At the ML-r2SCAN+rVV10 level, Al3Ge2As3 (I213) shows a crystal binding energy relative to isolated atoms of 3.86 eV per atom.